These calculated values have been blurred a little, so none is exact

At the approximate r2SCAN level, Ga(Al) diffusing via V(Al), q = -3 in Al2O3 (θ-phase) shows a migration enthalpy (along [0 1 0]) of 2.63 eV.